Within ML-r2SCAN+rVV10 with HSE06 band edges, monoclinic Y₂MoO₆(010) grown on hexagonal ZnO(11-20) is found to have a valence offset (film less substrate) of -0.23 eV. cubic LiCl(100) grown on cubic Y₂Ti₂O₇(100) was studied in ML-r2SCAN+rVV10 with HSE06 band edges, where its valence offset (film less substrate) equals -0.39 eV. Within ML-r2SCAN+rVV10 with HSE06 band edges, cubic PbTe(100) grown on B3 AlSb(110) is found to have a valence offset (film less substrate) of -0.33 eV. zircon-type ZrSiO₄(110) grown on orthorhombic ZnSb(001) was studied in ML-r2SCAN+rVV10 with HSE06 band edges, where its valence offset (film less substrate) equals -4.68 eV. cubic NaBr(100) grown on rhombohedral RbDyO₂(10-11), lattice match 3 was studied in ML-r2SCAN+rVV10 with HSE06 band edges (remark: 4f levels left out), where its valence offset (film less substrate) equals -1.02 eV. R3m MoS2(0001) on R-3m SrCN2(11-20) was studied in ML-r2SCAN+rVV10 with HSE06 band edges, where its valence offset (film less substrate) equals -0.38 eV. Within ML-r2SCAN+rVV10 with HSE06 band edges, tetragonal BaSe₃(100) grown on trigonal Si₃N₄(10-10) is found to have a valence offset (film less substrate) of 1.13 eV. hexagonal CdS(11-20) grown on tetragonal CdSnAs₂(110) was studied in ML-r2SCAN+rVV10 with HSE06 band edges, where its valence offset (film less substrate) equals -1.31 eV. Fd-3m La2Sn2O7(100) on F-43m GaP(100) was studied in ML-r2SCAN+rVV10 with HSE06 band edges, where its valence offset (film less substrate) equals -2.86 eV. rhombohedral NaInSe₂(10-14) grown on BeSiAs₂(110) [I-42d] was studied in ML-r2SCAN+rVV10 with HSE06 band edges, where its valence offset (film less substrate) equals -1.28 eV. Within ML-r2SCAN+rVV10 with HSE06 band edges, I4/mmm SrO2(001) on P-3m1 Mg3Nb6O11(0001) is found to have a valence offset (film less substrate) of -1.85 eV. Within ML-r2SCAN+rVV10 with HSE06 band edges, rhombohedral MoS₂(0001) grown on triclinic Ca₂V₂O₇(100) is found to have a valence offset (film less substrate) of 2.48 eV. rhombohedral RbNdSe₂(0001) grown on cubic SrO(100) was studied in ML-r2SCAN+rVV10 with HSE06 band edges (remark: 4f levels left out), where its valence offset (film less substrate) equals 2.35 eV. Within ML-r2SCAN+rVV10 with HSE06 band edges, cubic CaS(100) grown on cubic PoO₂(111) is found to have a valence offset (film less substrate) of 1.13 eV. Within ML-r2SCAN+rVV10 with HSE06 band edges, P63/mmc BN(0001) on Fm-3m NaCl(110), fit 3 is found to have a valence offset (film less substrate) of 0.92 eV. Within ML-r2SCAN+rVV10 with HSE06 band edges, cubic Ca₃BiN(110) grown on cubic Cs₂PbCl₆(100) is found to have a valence offset (film less substrate) of 2.41 eV. Within ML-r2SCAN+rVV10 with HSE06 band edges, high-temperature BaSiO₃(001) grown on tetragonal Ba₂ZnN₂(101) is found to have a valence offset (film less substrate) of -3.50 eV. Within ML-r2SCAN+rVV10 with HSE06 band edges, C2/m Al2O3(100) on P-43m Cu3VS4(110) is found to have a valence offset (film less substrate) of -2.99 eV. corundum-type Mg₄Nb₂O₉(0001) grown on orthorhombic Ca₂Ge(001) was studied in ML-r2SCAN+rVV10 with HSE06 band edges, where its valence offset (film less substrate) equals -5.10 eV. Fm-3m LiBr(110) on P42/mnm SnO2(100), fit 2 was studied in ML-r2SCAN+rVV10 with HSE06 band edges, where its valence offset (film less substrate) equals 1.51 eV. Within ML-r2SCAN+rVV10 with HSE06 band edges, rhombohedral IrF₃(10-14) grown on spinel MgSc₂S₄(100) is found to have a valence offset (film less substrate) of 0.34 eV. Within ML-r2SCAN+rVV10 with HSE06 band edges, Pbam PbZrO3(001) on P-3m1 ZrSe2(0001) is found to have a valence offset (film less substrate) of -0.08 eV. tetragonal CaHI(001) grown on trigonal BaMg₂Sb₂(0001) was studied in ML-r2SCAN+rVV10 with HSE06 band edges, where its valence offset (film less substrate) equals -2.98 eV. rosiaite-type PbSb₂O₆(10-11) grown on monoclinic AlGa₃N₄(010) [wurtzite (11-20)] was studied in ML-r2SCAN+rVV10 with HSE06 band edges, where its valence offset (film less substrate) equals -0.52 eV.